Surrogate-model predictions

ML-predicted HSE06 run on monoclinic HfO₂, H–Sn defect pair (Hᵢ–Sn_Hf) (remark: shallow levels aren't counted) finished: (3-/-) CTL above the VBM = 4.81 eV